Machine-learning estimates, not calculations

{"formula": "orthorhombic diniobium carbide (201)/B2 NdZn(110) interface", "xc": "ML-r²SCAN+rVV10", "work of separation [J/m²]": 3.02}
{"formula": "film of yttrium(0001) on Fe2P-structured palladium silicide (11−21)", "xc": "ML-r²SCAN+rVV10", "remark": "this method has passed no lab check, and failed one on pairs that react", "work of separation [J/m²]": 3.29}
{"formula": "film of osmium(0001) on olivine-structured beryllium aluminate (101)", "xc": "ML-r²SCAN+rVV10", "remark": "this method failed a lab check: a work of adhesion's change between two substrates", "work of separation [J/m²]": 1.39}
{"formula": "I-4 Zr3Te(110) on P63/mmc Re(10-10)", "xc": "ML-r²SCAN+rVV10", "work of separation [J/m²]": 4.75}
{"formula": "P4132 Nb3Al2C(110) on P6/mmm YGa2(11-20)", "xc": "ML-r²SCAN+rVV10", "work of separation [J/m²]": 2.84}
{"formula": "cubic Sc3InN(100)/tetragonal rubidium azide (001) interface", "xc": "ML-r²SCAN+rVV10", "remark": "this method failed a lab check: work of separation", "work of separation [J/m²]": 1.91}
{"formula": "Fm-3m ScS(100) on F-43m CdTe(110)", "xc": "ML-r²SCAN+rVV10", "remark": "this method failed a lab check: work of separation", "work of separation [J/m²]": 0.41}
{"formula": "tetragonal titanium trialuminide (001)/monoclinic Cu6Sn5(001) interface", "xc": "ML-r²SCAN+rVV10", "work of separation [J/m²]": 2.68}
{"formula": "film of Pt3Sn(111) on rhombohedral MoB2-structured molybdenum diboride (01−12)", "xc": "ML-r²SCAN+rVV10", "remark": "this method has passed no lab check, and failed one on pairs that react", "work of separation [J/m²]": 3.44}
{"formula": "orthorhombic BaSiN2(010)/tetragonal InGaSb2(100) [zincblende (110)] interface", "xc": "ML-r²SCAN+rVV10", "work of separation [J/m²]": 0.43}
{"formula": "orthorhombic inverse perovskite Sr3SiO(100)/pyrochlore gadolinium stannate (110) interface", "xc": "ML-r²SCAN+rVV10", "work of separation [J/m²]": 1.37}
{"formula": "P63/mmc Ti2AlN(0001) on Pnma SrCO3(001)", "xc": "ML-r²SCAN+rVV10", "remark": "this method failed a lab check: work of separation", "work of separation [J/m²]": 0.88}
{"formula": "Pm-3m HfRu(110) on Fm-3m K2O(110)", "xc": "ML-r²SCAN+rVV10", "remark": "this method failed a lab check: work of separation", "work of separation [J/m²]": 2.01}
{"formula": "cubic LaMg(110)/CsCl-type YbPd(111) interface", "xc": "ML-r²SCAN+rVV10", "work of separation [J/m²]": 2.48}
{"formula": "P-31m BaSb2O6(10-12) on R-3c AlF3(01-12)", "xc": "ML-r²SCAN+rVV10", "work of separation [J/m²]": 1.07}
{"formula": "trigonal praseodymium(III) oxide (0001)/silicon carbide (111)A (F-43m) interface", "xc": "ML-r²SCAN+rVV10", "work of separation [J/m²]": 2.41}
{"formula": "TiAl3-type NbGa3(001)/cubic AuZn(100) interface", "xc": "ML-r²SCAN+rVV10", "work of separation [J/m²]": 2.6}
{"formula": "film of molybdenum(110) on bismite-structured bismuth oxide (010)", "xc": "ML-r²SCAN+rVV10", "remark": "this method failed a lab check: a work of adhesion's change between two substrates", "work of separation [J/m²]": 1.52}
{"formula": "monoclinic Ni3Sn4(001)/tetragonal tellurium dioxide (100) interface", "xc": "ML-r²SCAN+rVV10", "remark": "this method failed a lab check: work of separation", "work of separation [J/m²]": 0.59}
{"formula": "P4/mmm BaNb7O9(001) on Fm-3m ZrO2(111)", "xc": "ML-r²SCAN+rVV10", "remark": "this method failed a lab check: work of separation", "work of separation [J/m²]": 1.49}
{"formula": "rhombohedral B13C2(0001)/B2 thorium monotelluride (110) interface", "xc": "ML-r²SCAN+rVV10", "work of separation [J/m²]": 2.8}
{"formula": "P63/mcm Zr5Si3(10-10) on Fm-3m Al(111)", "xc": "ML-r²SCAN+rVV10", "work of separation [J/m²]": 3.28}
{"formula": "D0a Cu3Al(001)/orthorhombic Pd7Se4(110) interface", "xc": "ML-r²SCAN+rVV10", "work of separation [J/m²]": 2.61}
{"formula": "cubic zirconium carbide (100)/tetragonal tin(101) interface", "xc": "ML-r²SCAN+rVV10", "work of separation [J/m²]": 1.49}